compound  symmetry  system  method  remark  result
MgIn3SiAgSe4(101) surface  P-1, no. 2  from the bulk band edges  ML-r2SCAN  -  ionization potential 4.77 eV
Hf2Sc11Ga9Rh5 intermetallic  I4/mmm, no. 139  -  ML-r²SCAN, quasi-harmonic to first order  -  mean linear thermal expansion at 300 K by r2SCAN 10.9 10⁻⁶/K
Zn11BeW12O48 (zinc beryllium tungsten oxide)  C2, no. 5  neutral Zn vacancy defect, μ_Zn at the Zn-rich limit  ML-r2SCAN  -  formation energy 6.33 eV
larsenite (ZnPbSiO4)  -  N-for-O substitution  ML-r²SCAN with HSE06 band edges  further charges may be stable  transition level above valence band (+1/0) 0.54 eV